Hi all, just a reminder that the ML-estimated Debye temperature of Pd4CdMg is 270 K.